Machine-learning estimates for materials that may not exist:

With ML-r²SCAN and r²SCAN+rVV10, we obtain for YPSe4 in P-1 an optical reflectivity at photon energies below Eg of 0.18.